Estimated by a model fitted to DFT

Crystal	Space group	System	Theory	Result
CaF2	Fm-3m	Au atom at an interstitial site [+3], fluorite-type	ML-r2SCAN	migration barrier 2.2 eV
Si	-	Co(i) in charge state -1, diamond-cubic	ML-predicted r2SCAN	long-range migration barrier 0.37 eV